Neural-network predictions for known or invented materials.

Formula  Symmetry  System  Theory  Remark  Result
P-4m2 HgCdTe2(001) [zincblende (100)] on R3c Ag3AsS3(11-20)  -  -  ML-r2SCAN+rVV10 with HSE06 band edges  -  valence band offset (HgCdTe$_2$ relative to Ag$_3$AsS$_3$) -0.1 eV
B$_2$F$_8$Sr  #148  -  ML-hybrid DFT (HSE06)  -  predicted VBM–CBM gap 10.3 eV
Ni$_2$SbTe  #166  (10$\bar{1}$7) face  ML-DFT (r2SCAN)  -  surface formation energy 0.5 J m⁻²
amorphous SiO$_2$-Ta$_2$O$_5$ (31.6 mol% Ta$_2$O$_5$, balance SiO$_2$)  -  -  an ML model of a learned potential  -  ρ$_{mass}$ 4.4 g cm⁻³
crystalline NbTc on amorphous ZrO2 with 7 O/nm² between them  -  -  ML-DFT (r2SCAN)  a learned potential made the glass; this method failed a lab check  EWF 4.2 eV
Mn$_4$O$_7$S  #1  -  ML-r2SCAN+U  -  conduction-band effective mass 2.2 m0
amorphous TeO$_2$-Ta$_2$O$_5$ (25 mol% Ta$_2$O$_5$, balance TeO$_2$)  -  -  ML-r2SCAN+rVV10  a learned potential made the glass  Young modulus 62 GPa
amorphous SnO$_2$-In$_2$O$_3$-WO$_3$ (25 mol% In$_2$O$_3$ and 21.2 mol% WO$_3$, balance SnO$_2$)  -  -  ML-r2SCAN+rVV10  a learned potential made the glass  Young modulus 103 GPa
amorphous Ga2Hf2O7 on monolayer WSe2  -  -  ML-r2SCAN with hybrid band edges  a learned potential made the glass; this method failed a lab check  conduction band offset (CBO, Ga$_2$Hf$_2$O$_7$ minus WSe$_2$) 0.7 eV
Br$_6$K$_3$NaTl$_2$  #12  -  ML-r2SCAN+rVV10  -  formation energy per atom -1.6 eV/atom
amorphous In67Ag22Si11 oxide  -  -  ML-DFT (r2SCAN)  a learned potential made the glass  static dielectric constant 15
Cu  Fm-3m  dilute P solute  ML-DFT (r2SCAN)  -  enthalpy of dissolution of the solute from its elemental form 0.2 eV